Surrogate-model predictions

Os(0001)/CaO(001) interface by surrogate r2SCAN+rVV10 (remark: this method failed a lab check: a work of adhesion's change between two substrates) → work of separation 0.98 J/m²
Fd-3m Si(110) on R-3m NaN3(11-20) by surrogate r2SCAN+rVV10 → work of separation 0.86 J/m²